Estimated by a model fitted to DFT

[surrogate r2SCAN+rVV10] B2 ErMg(111) deposited on cubic Si(100) (remark: this method failed a lab check: work of separation): work of separation = 3.19 J/m²
[surrogate r2SCAN+rVV10] cubic YZn(111) deposited on SiO2(101) [I-42d] (remark: this method failed a lab check: work of separation): work of separation = 2.88 J/m²
[surrogate r2SCAN+rVV10] cubic Mg3NF3(100) deposited on tetragonal SnO(001): work of separation = 0.32 J/m²
[surrogate r2SCAN+rVV10] tetragonal Nb4N5(100) deposited on trigonal PtS2(0001) (remark: this method failed a lab check: work of separation): work of separation = 1.06 J/m²
[surrogate r2SCAN+rVV10] L12 ScRh3(100) deposited on hexagonal WS2(0001) (remark: this method failed a lab check: work of separation): work of separation = 1.64 J/m²
[surrogate r2SCAN+rVV10] tetragonal Ti4O5(001) deposited on bcc Nb(100): work of separation = 3.03 J/m²
[surrogate r2SCAN+rVV10] bcc Mo(111) deposited on hexagonal Sc5Si3(10-10): work of separation = 3.68 J/m²
[surrogate r2SCAN+rVV10] fluorite-type PtIn2(111) deposited on fcc Au(100): work of separation = 2.01 J/m²
[surrogate r2SCAN+rVV10] rock-salt PaN(100) deposited on orthorhombic K2PtS2(001) (remark: this method failed a lab check: work of separation): work of separation = 0.83 J/m²
[surrogate r2SCAN+rVV10] TiN(001) on Hf-ended SrHfO3(010) (orthorhombic perovskite structure) (remark: this method failed a lab check: a work of adhesion's change between two substrates): work of separation = 2.43 J/m²
[surrogate r2SCAN+rVV10] I41md NbAs(001) on P-3m1 CaMg2As2(10-11) (remark: this method failed a lab check: work of separation): work of separation = 1.91 J/m²
[surrogate r2SCAN+rVV10] orthorhombic Ca2Si(001) deposited on tetragonal BaMoO4(112): work of separation = 1.1 J/m²
[surrogate r2SCAN+rVV10] cubic Ca(110) deposited on orthorhombic YGe3(021): work of separation = 2.01 J/m²
[surrogate r2SCAN+rVV10] ferroelectric orthorhombic HfO2(100) deposited on tetragonal Sr4As2O(001): work of separation = 1.37 J/m²
[surrogate r2SCAN+rVV10] AlB2-type YSi2(11-20) deposited on fcc Pb(110): work of separation = 0.96 J/m²
[surrogate r2SCAN+rVV10] Fm-3m LaMg3(111) on Im-3m Na(111): work of separation = 0.82 J/m²